Machine-learning estimates, not calculations

Calculations on Pnma TiSi(001) on Pna21 ZnSiN2(100) with estimated r²SCAN+rVV10 (remark: this method failed a lab check: work of separation) yield a work of separation W_sep of 2.12 J m⁻².